Surrogate-model predictions (not calculations).

Ta<sub>2</sub>PdS<sub>5</sub> in C2/m, no. 12 by ML-HSE06 → estimated band gap 0.0 eV
KSrI<sub>2</sub>F in P4/nmm, no. 129 by ML-HSE06 → estimated band gap 4.8 eV
KLaSiO<sub>4</sub> in P2<sub>1</sub>/c, no. 14 by ML-HSE06 → estimated band gap 6.5 eV
AgBiS2 in C2/c by ML-HSE06 → estimated band gap 1.6 eV
CaB<sub>8</sub>O<sub>11</sub>(OH)<sub>4</sub> in P2<sub>1</sub>, no. 4 by ML-HSE06 → estimated band gap 7.8 eV
Lu3SbO3 in C2/m by ML-HSE06 → estimated band gap 0.9 eV
K2PoSeO6 in Fm-3m by ML-HSE06 → estimated band gap 1.5 eV
YCaSe<sub>3</sub> in P2<sub>1</sub>/c, no. 14 by ML-HSE06+D3 → estimated band gap 1.6 eV